Machine-learning estimates, not calculations

A single Be atom replacing Hf paired with Na at an interstitial site at nearest-neighbour distance in monoclinic HfO2 [P21/c] was studied in ML-predicted HSE06 (remark: shallow levels aren't counted), where its position of the +1/-1 level above the VBM equals 1.15 eV.